Machine-learning estimates, not calculations

Q: What does ML-estimated HSE give for the yttrium–nickel complex (Y_Al–Niᵢ) in θ-alumina?
A: The Eb (> 0 is attractive) for (Y_Al-Niᵢ)⁰ formed from Y_Al⁰ + Niᵢ⁰ is 0.32 eV.

Task: estimate the ML-HSE result for the aluminum–iron complex (Al_Ti–Feᵢ) in rutile titanium dioxide.
Answer: Eb (> 0 is attractive) for (Al_Ti-Feᵢ)¹⁻ formed from Al_Ti¹⁻ + Feᵢ⁰ 0.17 eV

Task: estimate the estimated HSE result for the iodine–oxygen complex (I_As–O_As) in CuAu-type In₀.₅Ga₀.₅As (ordered mixed crystal).
Answer: Eb (> 0 is attractive) for neutral defects 0.15 eV

Task: estimate the estimated HSE result for Nb on Hf's site next to Te on O's site in monoclinic HfO2 [P21/c].
Answer: Eb (> 0 is attractive) for neutral defects 0.61 eV

Task: estimate the estimated HSE result for the palladium–chromium complex (Pd_C–Crᵢ) in C (carbon) [Fd3̄m].
Answer: Eb (> 0 is attractive) for Fermi energy at mid-gap 4.19 eV

Q: What does ML-predicted HSE give for the germanium–silicon complex (Ge_Zr–Si_Zr) in monoclinic zirconia?
A: The Eb (> 0 is attractive) for (Ge_Zr-Si_Zr)³⁻ formed from Ge_Zr²⁻ + Si_Zr¹⁻ is 0.13 eV.

Task: estimate the ML-HSE result for the calcium–niobium complex (Ca_Ga–Nb_Ga) in β-gallium oxide [C2/m].
Answer: Eb (> 0 is attractive) for neutral defects 3.37 eV

Q: What does estimated HSE give for the chromium–iron complex (Crᵢ–Feᵢ) in diamond cubic silicon?
A: The Eb (> 0 is attractive) for neutral defects is 0.56 eV.

Q: What does surrogate HSE give for the tungsten–nickel complex (W_Ge–Niᵢ) in rutile germanium dioxide?
A: The Eb (> 0 is attractive) for (W_Ge-Niᵢ)¹⁺ formed from W_Ge¹⁺ + Niᵢ⁰ is 0.54 eV.

Task: estimate the surrogate HSE result for Pt on Ge's site next to Sb on Si's site in zinc-blende SiGe [F-43m] (an ordered alloy).
Answer: Eb (> 0 is attractive) for (Pt_Ge-Sb_Si)¹⁺ formed from Pt_Ge⁰ + Sb_Si¹⁺ 0.33 eV

Q: What does surrogate HSE give for the magnesium–vacancy complex (Mg_Hf–V_Si) in hafnon (hafnium silicate)?
A: The Eb (> 0 is attractive) for (Mg_Hf-V_Si)⁰ formed from Mg_Hf⁰ + V_Si⁰ is 1.5 eV.

Task: estimate the ML-HSE result for B replacing Zn paired with an O self-interstitial in InGaZnO4 (indium gallium zinc oxide) [P2/m, #10] (ordered arrangement of the alloy atoms).
Answer: Eb (> 0 is attractive) for (B_Zn-Oᵢ)²⁺ formed from B_Zn¹⁺ + Oᵢ¹⁺ 0.21 eV

Q: What does estimated HSE give for S on Si's site next to Sn on Si's site in 4H-SiC [P63mc]?
A: The Eb (> 0 is attractive) for (S_Si-Sn_Si)⁰ formed from S_Si⁰ + Sn_Si⁰ is 0.16 eV.

Q: What does surrogate HSE give for the germanium–tantalum complex (Ge_In–Ta_In) in bixbyite indium oxide?
A: The Eb (> 0 is attractive) for (Ge_In-Ta_In)³⁺ formed from Ge_In¹⁺ + Ta_In²⁺ is -0.49 eV.

Task: estimate the ML-HSE result for the potassium–oxygen complex (K_Ga–O_N) in wurtzite gallium nitride [P6₃mc].
Answer: Eb (> 0 is attractive) for (K_Ga-O_N)⁰ formed from K_Ga¹⁻ + O_N¹⁺ 1.65 eV

Task: estimate the ML-HSE result for the rhenium–vacancy complex (Re_Zr–V_O) in ordered Hf₀.₅Zr₀.₅O₂ [Pc] (ordered mixed crystal).
Answer: Eb (> 0 is attractive) for (Re_Zr-V_O)¹⁻ formed from Re_Zr¹⁻ + V_O⁰ 1.03 eV